Estimated by a model fitted to DFT

P4$_{2}$/mnm MoO$_{2}$(101) covered by Pbcn V$_{2}$C(010) was studied in estimated r2SCAN+rVV10, where its work of separation equals 4.31 J/m².